Surrogate-model predictions

Q: What does ML-HSE06 give for Hf on Si's site next to interstitial N in alpha-quartz SiO2 (P3221)?
A: The pair binding energy (energy released on pairing) for Hf(Si)^{×} + N(i)^{••} → (Hf(Si)–N(i))^{••} is 0.53 eV.

Task: estimate the ML-estimated HSE06 result for a Sr–Cd defect pair (Sr(Be)–Cd(Be)) in bromellite (BeO) (remark: shallow levels aren't counted).
Answer: (2-/0) transition level above the valence band 8.21 eV

Task: estimate the ML-predicted r²SCAN result for diffusion of interstitial Ru in rhombohedral LiTaO3 (#161) (+3 charge state).
Answer: migration barrier 2.48 eV

Task: estimate the ML-predicted r²SCAN result for diffusion of interstitial La in β-Si3N4 (#176) (+1 charge state).
Answer: migration barrier 0.47 eV

Q: What does ML-predicted r²SCAN give for diffusion of interstitial Ti in zincblende CdTe (#216) (+1 charge state)?
A: The migration barrier is 1.06 eV.

Task: estimate the ML-estimated HSE06 result for a pair made of vanadium in an interstitial position and a native N interstitial in wurtzite GaN (#186).
Answer: pair binding energy (energy released on pairing) for N(i)^{×} + vanadium(i)^{•} → (N(i)–vanadium(i))^{•} 2.24 eV

Task: estimate the ML-estimated HSE06 result for a Li–Nb defect pair (Li(i)–Nb(Zr)) in monoclinic ZrO2 (#14) (remark: shallow levels aren't counted).
Answer: (+/2+) double donor level above the valence band 3.57 eV

Q: What does ML-estimated HSE06 give for a Cl–Sn defect pair (Cl(i)–Sn(C)) in cubic C (#227)?
A: The pair binding energy (energy released on pairing) for Sn(C)^{×} + Cl(i)′ → (Sn(C)–Cl(i))′ is 0.91 eV.

Task: estimate the ML-estimated HSE06 result for Si on Ga's site next to interstitial C in zinc-blende GaSb (F-43m) (remark: shallow levels aren't counted).
Answer: (-/+) transition level above the valence band 0.37 eV

Q: What does estimated HSE06 give for diffusion of interstitial Hf in zincblende GaP (#216) (+1 charge state)?
A: The migration barrier is 1.99 eV.

Task: estimate the estimated HSE06 result for N on C's site next to S on Si's site in 4H-SiC (P63mc).
Answer: pair binding energy (energy released on pairing) for Fermi level in the middle of the gap 0.17 eV

Task: estimate the ML-estimated HSE06 result for a Sc–Ga defect pair (Sc(Zn)–Ga(Zn)) in sphalerite ZnSe (remark: shallow levels aren't counted).
Answer: (0/2+) transition level above the valence band 2.06 eV